Q: What does ML-RPBE give for the (01-13) face of GaCr3S6 (space group #156)?
A: The adsorption energy of H by RPBE is 0.02 eV.

Task: estimate the ML-r²SCAN result for the (101) face of Bi3ScN4 (space group #31).
Answer: adsorption energy of H by r2SCAN -0.74 eV

Task: estimate the ML model of the study of adsorption in HSE06+D4 (starting from r2SCAN's structures) result for the (100) face of Ce3Ni2Ge7 (space group #43).
Answer: adsorption energy of N by HSE06+D4 -1.06 eV

Q: What does ML-r²SCAN give for the (111) face of CoPt3 (space group #221)?
A: The adsorption energy of H by r2SCAN is -0.51 eV.

Task: estimate the ML-r²SCAN result for the (11-20) face of Ba10Ca2Sc3Ag3Sn3 (space group #146).
Answer: adsorption energy of Cl by r2SCAN -3.30 eV

Q: What does an ML model of the study of adsorption in HSE06+D4 (starting from r2SCAN's structures) give for the (101) face of TbLuO3 (space group #62)?
A: The adsorption energy of OH by HSE06+D4 is 0.27 eV.

Task: estimate the ML-BEEF-vdW, on RPBE's structures result for the (001) surface of MgRhGa (space group I4mm).
Answer: adsorption energy of CO by BEEF-vdW -0.64 eV

Q: What does ML-RPBE give for the (10-10) face of Zn10Sn3O13 (space group #164)?
A: The adsorption energy of H by RPBE is 0.15 eV.